Surrogate-model predictions

Compound	Method	Remark	Ideal work of separation [J m⁻²]
hexagonal Sc₂O₂S(0001)/cubic Cs₂GeF₆(111)	surrogate r²SCAN+rVV10	-	0.23
P63/mmc K3Sb(0001) on 4H SiC(10-10)	surrogate r²SCAN+rVV10	-	1.06
cubic HfB₁₂(110)/TaN(10-10) (P-62m)	surrogate r²SCAN+rVV10	-	4.32
cubic TiC(100)/rhombohedral MoB₂(01-12)	surrogate r²SCAN+rVV10	-	3.03
W(100) (Im-3m)/tetragonal Cu₂HgGeS₄(103)	surrogate r²SCAN+rVV10	this method failed a lab check: work of separation	3.16
C(110) (diamond structure)–Ta(110) interface	surrogate r²SCAN+rVV10	this method failed its lab check	6.03
Si-ended Ti₃SiC₂(0001) (312 MAX structure)–Ba(110) interface	surrogate r²SCAN+rVV10	this method has passed no lab check, and failed one on pairs that react	2.35
hexagonal HfB₂(10-11)/tetragonal LaSF(001)	surrogate r²SCAN+rVV10	this method failed a lab check: work of separation	1.42
rhombohedral Sb(0001)/cubic TiRe(100)	surrogate r²SCAN+rVV10	-	2.67
cubic PdCu₃(111)/cubic Na₂O(111)	surrogate r²SCAN+rVV10	this method failed a lab check: work of separation	0.64
monoclinic Nb₂Se₃(10-1)/hexagonal CdSe(11-20)	surrogate r²SCAN+rVV10	this method failed a lab check: work of separation	0.35
cubic Cu(100)/cubic TiRu(110)	surrogate r²SCAN+rVV10	-	4.17